compound & space group & system & method & remark & result \\
\hline
Mg$_3$Ru$_4$ & Immm, #71 & - & ML-PBEsol with spin–orbit coupling & - & room-temperature resistivity 26.1 μΩ cm \\
Mg$_2$SnSe$_4$ & I4/mmm, #139 & - & ML-r²SCAN+rVV10 & - & modulus of rigidity (G) 28.1 GPa \\
Pd$_2$OCl$_3$ & Pm, #6 & - & ML-PBEsol+U & - & ε(0) 10.9 \\
Ge/GaAs$_{1-x}$Sb$_x$ (x = 0.6875) (substrate: Ge(001)) & - & - & ML-HSE06 with spin–orbit coupling & this method failed a lab check & conduction band offset ΔE$_c$ (positive if lower in Ge) 0.16 eV \\
two-layer Bi$_3$Te$_4$ slab & - & - & ML-r²SCAN+rVV10 & this method failed a lab check & separation energy per unit area 0.332 J m⁻² \\
interface between Tl(0001) and Bi$_2$O$_3$(010) & - & - & ML-r²SCAN+rVV10 with HSE06 band edges & - & electron injection barrier 1.01 eV \\
Ce(111) on LiCl(110) (rock salt structure) & - & - & ML-r²SCAN+rVV10 & this method failed a lab check & interface separation energy 0.66 J m⁻² \\
interface between Pt(001) and B-ended Ta$_2$B(001) & - & - & ML-r²SCAN+rVV10 & this method failed a lab check & interface separation energy 5.37 J m⁻² \\
I4/mcm Co2B(101) on I-42m Ag2ZnSnS4(110) & - & - & ML-r²SCAN+rVV10 & this method failed a lab check & work of separation per unit area 2.11 J m⁻² \\
amorphous yttrium aluminum strontium magnesium oxide (Al/(Y+Al+Sr+Mg) = 0.34, Sr/(Y+Al+Sr+Mg) = 0.22, Mg/(Y+Al+Sr+Mg) = 0.05) & - & - & ML-r²SCAN & a learned potential made the glass & per-atom formation energy -3.36 eV per atom \\
a-Se-Sb-Ge (16 at.% Sb and 3 at.% Ge, balance Se) & - & - & ML-r²SCAN with HSE06's shift & a learned potential made the glass; this method failed a lab check & predicted E$_{Tauc}$ 1.30 eV \\
BaHfF$_6$ (barium hexafluorohafnate) & R3, #146 & - & ML-r²SCAN+U & - & predicted band gap 7.71 eV \\
amorphous Si15Ge37S48 & - & - & ML-r²SCAN+rVV10 & a learned potential made the glass & energy of formation ΔE$_f$ -0.28 eV per atom \\
ZrSi$_2$ on top of ZnO(000$\bar{1}$) & - & - & ML-r²SCAN with HSE06 band edges & this method failed a lab check & electron injection barrier 0.25 eV \\
KBi$_4$Cd$_2$O$_4$F$_9$ & Cc, #9 & - & ML-HSE & - & E$_f$ -2.04 eV per atom \\
F-43m BeTe(110) on F-43m InP(100) & - & - & ML-r²SCAN+rVV10 & this method failed a lab check & work of separation per unit area 0.79 J m⁻² \\
Rb3FeBr5 & Pba2 & - & ML-r²SCAN+U+rVV10 and HSE06 & - & ε(0) 5.79 \\
ZrSe$_3$ monolayer contacted by Pt$_3$Sn(111) & - & - & ML-r²SCAN+rVV10 with HSE06 band edges & this method failed a lab check & electron injection barrier 0.29 eV \\
V$_6$In$_3$Se$_4$S$_{10}$ & Cmcm, #63 & - & ML-r²SCAN+D4 & - & modulus of rigidity (G) 33.3 GPa \\
LuSi on GaAs(001) & - & - & ML-r²SCAN & - & interfacial energy γ -0.28 J m⁻² \\
InNb3O6 & P-1 & (110) surface & ML-r²SCAN & - & surface energy 0.48 J m⁻² \\
BaTiO$_3$(110) (P4mm)/InBr(110) (Cmcm) junction & - & - & ML-r²SCAN+rVV10 with HSE06 band edges & - & valence band offset ΔE$_v$ (positive if lower in InBr) -2.78 eV \\
P$_{17}$Pb$_2$C$_2$ & P1, #1 & - & ML-r²SCAN & - & modulus of rigidity (G) 21.2 GPa \\
YIr$_2$(110) (Fd$\bar{3}$m) on top of Cu$_2$ZnSnSe$_4$(001) (I$\bar{4}$) & - & - & ML-r²SCAN+rVV10 & this method failed a lab check & work of separation per unit area 2.66 J m⁻² \\
LaMg$_2$(100) (Fd$\bar{3}$m) on top of CuGaS$_2$(110) (I$\bar{4}$2d) & - & - & ML-r²SCAN+rVV10 & this method failed a lab check & work of separation per unit area 1.97 J m⁻² \\
a-Ge-Sb-Te (34 at.% Sb and 24 at.% Te, balance Ge) & - & - & ML-r²SCAN+rVV10 & a learned potential made the glass & modulus of elasticity in tension 37.8 GPa \\
Gd$_2$Zr$_2$C$_3$ & P$\bar{6}$m2, #187 & - & ML-r²SCAN & - & predicted band gap 0.00 eV \\
Pt$_4$Ge(113) surface & P4/nmm, #129 & - & ML-RPBE & - & hydrogen adsorption energy calculated with the RPBE functional -0.46 eV \\
Fe$_2$B(101) (I4/mcm) on top of GaPO$_4$(0001) (P3$_1$21), lattice match 2 & - & - & ML-r²SCAN+rVV10 & this method failed a lab check & work of separation per unit area 2.30 J m⁻² \\
WSi$_2$(110) (I4/mmm) on top of Si$_3$N$_4$(0001) (P6$_3$/m) & - & - & ML-r²SCAN+rVV10 & this method failed a lab check & work of separation per unit area 2.86 J m⁻² \\
LaAlO$_3$/Ba$_x$Pb$_{1-x}$TiO$_3$ (x = 0.5) (substrate: LaAl$_{0.75}$Lu$_{0.25}$O$_3$(001)) & - & - & an ML model of a dielectric-dependent hybrid with spin–orbit coupling & this method failed a lab check & valence band offset ΔE$_v$ (positive if lower in Ba$_{0.5}$Pb$_{0.5}$TiO$_3$) -1.06 eV \\
Na2SnH6 & P-3m1 & (0001) surface & ML-r²SCAN & - & ionisation energy 4.44 eV \\